README: all listed values are machine-learned estimates of what the stated method would give and should not be cited as calculations or measurements. Some random noise has been added.

Q: What is the ML-predicted r2SCAN best-site segregation energy (interface minus semiconductor interior) for substitutional In on the Si site at the interface that Si(001) forms with ScRh (relaxed from COD 2310892) (remark: an idealized interface)? A: -1.3 eV.
With the ML-predicted r2SCAN functional, the interfacial dopant segregation energy for an extra O atom between lattice sites at the plane of contact between LaZn5 and Ge(001) (remark: an idealized interface) works out to -1.79 eV.
The entry for an extra Co atom between lattice sites at the interface that SiGe(001) forms with Cr (remark: an idealized interface) records the ML-predicted r2SCAN interface segregation energy (lowest-energy interface site minus semiconductor bulk site) as -2.2 eV.
If ML-predicted r2SCAN is used for substitutional S on the Si site placed at the ScGa3-on-Si(110) interface (remark: an idealized interface), the resulting segregation energy is -2.15 eV.
The ML-predicted r2SCAN prediction for the interface segregation energy (referenced to the dopant inside the semiconductor, negative if the best interface site attracts it) of an interface between Nb (bcc) and SiGe(110) containing the Li interstitial (remark: an idealized interface) is -0.7 eV.
Applied to substitutional C at the interface that Si(001) forms with amorphous Nb2O5 (remark: an idealized interface; a learned potential made the glass), ML-predicted r2SCAN gives the segregation energy per dopant atom as -0.7 eV.
ML-predicted r2SCAN puts the segregation energy (best interface site versus semiconductor bulk, negative values favour pile-up) for the W_i defect at the Si(001) face beneath a layer of CoAl (remark: an idealized interface) at -3.1 eV.
The interface segregation energy obtained with ML-predicted r2SCAN for the Hf4CuSi4/Si(001) interface with one Al atom in place of a host Si atom (remark: an idealized interface) is about -1.5 eV.
The dopant segregation energy obtained with ML-predicted r2SCAN for an interface between amorphous Ga2O3 and Ge(001) containing the B interstitial (remark: an idealized interface; a learned potential made the glass) is about -5.1 eV.
For an interface between Yb and Si(111) containing an extra W atom between lattice sites (remark: an idealized interface), the ML-predicted r2SCAN bulk-to-interface segregation energy is -0.9 eV.
